# Values estimated by a neural network for known or invented materials (not first-principles results)

compound, symmetry, system, theory, remark, result
C₂₀H₂₀O₆, "P1̄, no. 2", -, ML-HSE06, -, static dielectric constant 3.9
a-SiO₂/a-HfO₂ interface with Ag–Ge oxide interlayer (cation ratio 50:50), -, -, ML-r2SCAN, a learned potential made the glass; this method failed a lab check; the HfO2 is largely crystalline, threshold shift -0.71 V
Ca₂YZn₉, "R3̄m, no. 166", (0001) face, ML-r2SCAN, -, surface energy 1.0 J/m²
KYMo₂O₈, "Pbcn, no. 60", (001) face, ML-r2SCAN, -, ionization potential 7.1 eV
platinum, -, isolated As impurity, ML-r2SCAN, -, heat of solution from its element 0.2 eV
trinickel aluminide, "P6₃22, no. 182", -, ML-r2SCAN, -, formation energy -0.4 eV per atom
Fe₂As₃S, "Pm, no. 6", "Fe–As antisite pair, charge: 0", ML-r2SCAN, -, energy to exchange two nearby atoms 3.8 eV
CdPdHf₂O₇, "Cmcm, no. 63", -, ML-HSE06, -, predicted band gap 2.6 eV
FeC₃O₈, "P6₃mc, no. 186", -, ML-HSE06, -, electronic permittivity 3.5
zinc germanium phosphide, "I4̄2d, no. 122", (101) face, ML-r2SCAN, -, adsorption energy of OH by r2SCAN -0.5 eV
junction between Ge₁₋ₓSnₓ (x = 0.03125) and Si₁₋ₓGeₓ (x = 0.21875) on a (110) Ge substrate, -, -, ML-HSE06 + SOC, this method failed a lab check, electron barrier from the first layer into the second -0.3 eV
ZrSnF6, Cmme, -, ML-HSE06, -, predicted band gap 5.3 eV
bilayer Ni2RbTe3, -, -, ML-r2SCAN+rVV10, this method failed a lab check, work of separation 0.39 J/m²
monoclinic InNbO₄(010) with an orthorhombic MgTi₂O₅(110) overlayer, -, -, ML-r2SCAN+rVV10 with HSE06 band edges, -, valence offset (film less substrate) 0.1 eV
"non-crystalline Fe-Co-B-Ta (27 at.% Co, 10 at.% B and 3 at.% Ta, balance Fe)", -, -, ML-r2SCAN, a learned potential made the glass, density 8.3 g/cm³
"tetragonal InGaAs₂(112) [zincblende (110)] with an orthorhombic La₄O₄Se₃(100) overlayer, fit 3", -, -, ML-r2SCAN+rVV10 with HSE06 band edges, -, valence offset (film less substrate) -1.0 eV